# Properties predicted by machine learning for materials that may not exist (not first-principles results)

With ML-r²SCAN+rVV10, we obtain for double-layer Ta2CuTe4 (remark: this method failed a lab check) an energy per unit area required to separate the layers of 0.395 J/m².
Calculations on bilayer TaFeTe4 with ML-r²SCAN+rVV10 (remark: this method failed a lab check) yield an energy per unit area required to separate the layers of 0.360 J/m².
With ML-r²SCAN+rVV10, we obtain for double-layer IrVTe4 (remark: this method failed a lab check) an energy per unit area required to separate the layers of 0.417 J/m².
With ML-r²SCAN+rVV10, we obtain for double-layer Ta4Ni2PdSe12 (remark: this method failed a lab check) an energy per unit area required to separate the layers of 0.336 J/m².
With ML-r²SCAN+rVV10, we obtain for bilayer CoTe2 (remark: this method failed a lab check) an energy per unit area required to separate the layers of 0.786 J/m².
Calculations on double-layer SrSnF4 with ML-r²SCAN+rVV10 (remark: this method failed a lab check) yield an energy per unit area required to separate the layers of 0.334 J/m².
With ML-r²SCAN+rVV10, we obtain for bilayer Mo6CuTe6 (remark: this method failed a lab check) an energy per unit area required to separate the layers of 0.348 J/m².
Calculations on double-layer InSnSe3 with ML-r²SCAN+rVV10 (remark: this method failed a lab check) yield an energy per unit area required to separate the layers of 0.296 J/m².